Learned estimates of DFT results:

ML-r2SCAN run on RuTa3S6 (space group P3m1, trigonal) finished: Pugh's ductility index (B/G) = 1.45